Formula & Symmetry & Functional & Static k value \\
\hline
TlCo3Ni4Ag4Cl24 & C2/c & ML-r2SCAN+U and HSE06 & 7.8 \\